Please note that all values here are machine-learned estimates of the indicated method's results, not actual calculations or measurements. Some random noise has been added.

Our ML-estimated DFT-r2SCAN estimate of the work of separation (relaxed separated slabs minus the joined interface, per unit area, with the impurity on its preferred side) for a film of In(101) on C-terminated W2C(110) with 3.8 chlorine atoms per square nanometre at the interface (remark: not checked against measurements) is 0.7 J/m^2.
Note on W(110) on N-terminated ε-TaN-structured TaN(11-21) with 3.6e14 titanium atoms per square centimetre where the two meet (remark: this method has passed no lab check, and failed one on pairs that react): interfacial work of separation with ML-estimated r²SCAN+rVV10 is 3.3 J/m^2.
[ML-estimated DFT-r2SCAN] The interfacial work of separation (both surfaces relaxed, impurity retained by the one that binds it more strongly) for the Ag(111)/W2C(101) stack with 7.1e14 manganese atoms per square centimetre between the layers (remark: not checked against measurements) is 2.3 J/m^2.
The ML-estimated r²SCAN+rVV10 number for the relaxed separation work (lower of the values for leaving the impurity on the film or on the substrate) of an overlayer of Re(0001) on Hf-terminated SrHfO3(010) with oxygen at a dose of 2.0e14 cm^-2 at the buried interface (remark: this method failed a lab check: a work of adhesion's change between two substrates) is 1.3 J/m^2.
The ML-estimated DFT-r2SCAN functional places the relaxed work of separation (cost per unit area of detaching the film, with the impurity on the more favourable face) for an overlayer of Ir(111) on ZnO(10-10) with 3/4 ML of nitrogen at the buried interface (remark: not checked against measurements) at about 0.4 J/m^2.
Here the separation energy per unit area (after relaxation, impurity kept on the side that minimizes the energy) for the Cr(110)/MgO(110) stack with nitrogen impurities at 8.0e14 cm⁻² between the layers (remark: this method failed a lab check: a work of adhesion's change between two substrates) is given by ML-estimated r²SCAN+rVV10 as 1.7 J/m^2.
Turning to the W(110)-on-LaPO4(010) interface carrying oxygen at 7.0 atoms per nm² (remark: not checked against measurements), the ML-estimated DFT-r2SCAN impurity-modified work of separation amounts to about 0.6 J/m^2.
ML-estimated DFT-r2SCAN puts the relaxed work of separation (cost per unit area of detaching the film, with the impurity on the more favourable face) for an interface holding chlorine at a coverage of 0.90 ML between Au(001) and IrO2(100) (remark: not checked against measurements) at 1.36 J/m^2.
If you need the separation energy per unit area (after relaxation, impurity kept on the side that minimizes the energy) for a film of Na(110) on TaB(111) with fluorine at 11.5 atoms per nm² at the interface (remark: this method has passed no lab check, and failed one on pairs that react), ML-estimated r²SCAN+rVV10 gives about 0.8 J/m^2.
For Mg(0001) bonded to Mo2C(111) with 6.1e14 carbon atoms per square centimetre in between (remark: not checked against measurements), the ML-estimated DFT-r2SCAN relaxed film-substrate work of separation is 3.12 J/m^2.
Within ML-estimated r²SCAN+rVV10, the relaxed film-substrate work of separation for Ag(111)/Ta-terminated TaB2(0001) with 1.2e15 atoms/cm² of chlorine between film and substrate (remark: this method has passed no lab check, and failed one on pairs that react) comes to about 0.61 J/m^2.
ML-estimated DFT-r2SCAN puts the impurity-modified work of separation for the Zn(0001)-on-NbB(111) interface carrying 0.14 ML of chlorine (remark: not checked against measurements) at 1.58 J/m^2.
The ML-estimated r²SCAN+rVV10 prediction for the relaxed work of separation (cost per unit area of detaching the film, with the impurity on the more favourable face) of In(101) in contact with Si2N2O(010) across an interface containing 9.3 atoms/nm² of zirconium (remark: this method failed its lab check) is 2.7 J/m^2.
The ML-estimated r²SCAN+rVV10 functional places the work of separation (relaxed separated slabs minus the joined interface, per unit area, with the impurity on its preferred side) for Sr-terminated SrHfO3(010) coated with Mo(110), with hydrogen at 0.44 monolayer coverage at the boundary (remark: this method failed a lab check: a work of adhesion's change between two substrates) at about 0.8 J/m^2.
